Machine-learning estimates, not calculations

{"compound": "wurtzite GaN", "system": "substitutional Na on the Ga sublattice paired with a missing N atom", "method": "estimated HSE06", "binding energy in the neutral charge state [eV]": 4.78}